F14Hf2ZnZr2 [C2/m] by ML-HSE -> electronic dielectric constant 2.72
Rb2Li4O3 [I4/mmm] by ML-r²SCAN -> electronic dielectric constant 2.97
Ag8Bi7F32Mo [C2/m] by ML-r²SCAN -> electronic dielectric constant 3.32
BaO5PtSm2 [P4/mbm] by ML-r²SCAN -> electronic dielectric constant 5.16
magnesium hydride [Pbcn] by ML-r²SCAN -> ε_∞ (r2SCAN) 3.76
LiSrAs [P-6m2] by ML-r2SCAN and r2SCAN+rVV10 -> electronic dielectric constant 7.65
As2HgO6 [P-31m] by ML-r²SCAN -> ε_∞ (r2SCAN) 4.34
CrO6PdTi [Pc] by ML-HSE06, on the structure from r2SCAN+U -> high-frequency dielectric constant (HSE06) 9.1